Surrogate-model predictions

We ran ML-r2SCAN+rVV10 on a Ru(10-11) [P6_3/mmc]/InGaP2(112) [P-4m2] [zincblende (110)] stack (remark: this method failed a lab check: work of separation) and found that its work of separation W_sep is 3.3 J m-2.
We ran ML-r2SCAN+rVV10 on a NbN(100) [Fm-3m]/Na2O(110) [Fm-3m] stack (remark: this method failed a lab check: work of separation) and found that its work of separation W_sep is 1.2 J m-2.